Crystal, Space group, Case, Theory, Remark, Result
Ra2TmCu3O6, P4/mmm, -, ML-r²SCAN, -, Poisson's coefficient ν 0.303
As4BeCaSn2, "I-4, No. 82", "Ca vacancy (V_Ca), at the allowed chemical potentials that minimize its formation energy", ML-r2SCAN+rVV10 with HSE06 band edges, further charges may be stable, energy of formation for net charge +1 with the electron chemical potential at the VBM 1.27 eV
CaIn8Ru4, "I4/mmm, No. 139", -, ML-r²SCAN, -, lowest volume plasmon energy Ep 12.9 eV
AlFe5Ti4, "P4/mmm, No. 123", -, ML-r²SCAN, -, 700–1350 nm absorption cross section per volume of a sphere in water in the small-particle limit 2.29 μm²/μm³
GeS10Sb6, "C2, No. 5", -, ML-r2SCAN+rVV10 shifted to the HSE06 gap, -, theoretical maximum power conversion efficiency of a 0.5 μm thick solar cell from direct absorption 19.4 %
O8Ru2Sr, "I-4, No. 82", -, ML-r²SCAN, -, cohesive energy per atom 4.61 eV per atom
Cu4Ga3Ge4Ni3Sr2Zr3, "Cm, No. 8", -, ML-r²SCAN, -, Fermi velocity vF (rms) 3.44 ×10⁵ m/s
C12H13CuNO3, "P-1, No. 2", -, ML-r2SCAN+rVV10, -, density of states effective mass for electrons 14.2 mₑ
Ag4Be16OsRh3, "P3m1, No. 156", -, ML-r²SCAN, -, atomic volume 10.11 Å^3/atom
Ba3CaMg2O14Si4, "Cm, No. 8", -, ML-r²SCAN, -, maximum longitudinal piezoelectric strain constant 1.6 pC/N
BiSr14Zn, "Amm2, No. 38", -, ML-r²SCAN, -, density 3.12 g cm⁻³
Zr7CoBIrPdRh2, P4/mmm, -, ML-r²SCAN, -, C33 225 GPa
La2O7ScTa, "Imma, No. 74", -, ML-r2SCAN + spin-orbit coupling, -, conduction-band spin-splitting coefficient α 0.0000 eV Å
In3Mg2Zn2, "Cmmm, No. 65", -, ML-r²SCAN, -, "ωp,min 6.89 eV"
C21H15BrN2O, "P-1, No. 2", -, ML-r2SCAN+rVV10, -, density 1.59 g cm⁻³
Al2La2MgO8Zn, "P21, No. 4", -, "ML-r2SCANh, of the electrons alone, at long wavelengths", -, n 1.84
Au2CoF2Mg, "Cmmm, No. 65", -, ML-r2SCAN+U, -, unsigned degree of spin polarisation at EF 1.1 %
Bi7In6SnZn5, "Immm, No. 71", -, ML-r2SCAN+rVV10, -, interband part of Im ε(ω) at a photon energy of 2 eV 28.6
Ga3Ir2, "P-3m1, No. 164", -, ML-r²SCAN, -, solar absorptance αs (opaque) 40.0 %
Al2GeO5, "Cmcm, No. 63", -, ML-r2SCANh, -, "predicted smallest direct band-gap energy Eg,dir 6.09 eV"
SrAu2In2, Pnma, -, ML-r²SCAN, -, ρ·λ 19.3 ×10⁻¹⁶ Ω m²
CaGa2HfO6, R3, "Mg on Ga's site, in the growth that favours it most", ML-r2SCAN with HSE06 band edges, further charges may be stable, energy of formation for net charge -1 with the electron chemical potential at the VBM 2.79 eV
MoO7Sn2, "Cc, No. 9", -, ML-r²SCAN, -, phonon band center 383 1/cm
Ni(111) on Pt2Si(101), -, -, ML-r2SCAN+rVV10, -, interfacial distance 2.00 Å
ScGaMoO6, P42nm, -, ML-r2SCAN shifted to the HSE06 gap, -, theoretical maximum power conversion efficiency of a 0.5 μm thick solar cell from direct absorption 2.8 %
CrIn3Mg2Te8, "R-3m, No. 166", -, ML-r²SCAN, -, magnon bandwidth W 14.0 meV
dicalcium stannate, "Cmce, No. 64", -, ML-r²SCAN, -, magnetization M 0.000 μB/atom
La16NiP6S8Te3, "Cmmm, No. 65", -, ML-r2SCAN+rVV10, -, Fermi velocity vF (rms) 3.39 ×10⁵ m/s
NaPdRh3S2Si3, "P-4m2, No. 115", -, ML-r²SCAN, -, density of states at the Fermi level 0.290 per eV per atom
ScAmV2O8, I-4m2, -, ML-r2SCAN shifted to the HSE06 gap, -, n(E ⊥ c) at 589 nm 2.10
FeMnSe4V, "Cm, No. 8", -, ML-r²SCAN, -, average elastic wave velocity vm 2.64 km s⁻¹
BaNaPaS4, "I4mm, No. 107", -, ML-r2SCAN+rVV10 shifted to the HSE06 gap, -, real part of the refractive index for E ∥ c at 589 nm 2.52